Estimates from a network trained on simulations

[ML-DFT (r2SCAN)] Mg₅CN₂ (Pmma, orthorhombic): cohesion energy = 3.65 eV per atom
[ML-DFT (r2SCAN)] zirconium tungsten oxide (ZrW₄O₁₂) (I4/mmm, tetragonal): cohesion energy = 6.60 eV per atom
[ML-r²SCAN+rVV10] Ag₂BrF₄ (C2/m, monoclinic): cohesion energy = 2.75 eV per atom
[ML-DFT (r2SCAN)] Ti₄Zn₈GaGe₃Ru₁₆ (P4/mmm, tetragonal): cohesion energy = 4.82 eV per atom
[ML-DFT (r2SCAN)] actinium lanthanum silicide (Ac₂La₂Si₃) (P2₁/m, monoclinic): cohesion energy = 4.84 eV per atom
[ML-DFT (r2SCAN)] hafnium niobium bismuth arsenide (Hf₅Nb₆BiAs₃) (Cmcm, orthorhombic): cohesion energy = 6.00 eV per atom
[ML-DFT (r2SCAN)] intermetallic Li₂ZnSn (P6₃/mmc, hexagonal): cohesion energy = 2.26 eV per atom
[ML-DFT (r2SCAN)] silver scandium titanium selenide (Ag₂Sc₂TiSe₆) (P1̄, triclinic): cohesion energy = 4.33 eV per atom
[ML-DFT (r2SCAN)] NiMnPBe (P4mm, tetragonal): cohesion energy = 4.16 eV per atom
[ML-DFT (r2SCAN)] Ba2AcTaO6 (P21/c): cohesion energy = 6.60 eV per atom
[ML-DFT (r2SCAN)] V6ZnIn3 (P4212): cohesion energy = 3.70 eV per atom
[ML-r²SCAN+rVV10] sodium francium chloride (NaFr₃Cl₄) (Cmmm, orthorhombic): cohesion energy = 3.31 eV per atom
[ML-r²SCAN+rVV10] barium ruthenium oxide (Ba₂RuO₄) (I4/mmm, tetragonal): cohesion energy = 5.58 eV per atom
[ML-DFT (r2SCAN)] Li₂La₂SiGe₄Ir₂ (Amm2, orthorhombic): cohesion energy = 4.90 eV per atom
[ML-DFT (r2SCAN)] intermetallic LiZrMo₄ (F4̄3m, cubic): cohesion energy = 4.91 eV per atom
[ML-DFT (r2SCAN)] intermetallic Mg₁₇CoNi₁₁ (Cm, monoclinic): cohesion energy = 3.00 eV per atom